Machine-learning estimates, not calculations

| formula | space group | case | method | remark | result |
|---|---|---|---|---|---|
| α-Al2O3 | - | extra, interstitial C atom beside a missing O atom | ML-HSE06 | shallow levels aren't counted | E(-1/-2) − E_VBM 6.43 eV |
| HfO2 | - | mobile interstitial N in the +3 charge state, monoclinic | estimated HSE06 | - | migration barrier 1.97 eV |
| 4H-SiC | - | nearest-neighbor pair of an extra, interstitial N atom and a Be atom occupying a Si site | estimated HSE06 | - | binding energy associated with Be_Si(0) + N_i(+2) → Be_Si–N_i(+2) 3.29 eV |
| Si | - | 0 state of interstitially diffusing Zr, diamond-cubic | surrogate r2SCAN | - | kinetic barrier to long-range diffusion 2.18 eV |
| InGaZnO4 | P2/m | Nb_In-Ta_Zn pair, an ordered alloy | estimated HSE06 | - | binding energy (positive if they attract) (Nb_In(+2) + Ta_Zn(+1) → Nb_In–Ta_Zn(+3)) -0.39 eV |